Estimates for ideal, clean interfaces

formula; theory; remark; interfacial work of separation [J m-2]
Ti5Si3(10-10)/Cs2TeBr6(100) stack; ML-predicted r²SCAN+rVV10; this method failed a lab check: work of separation; 0.7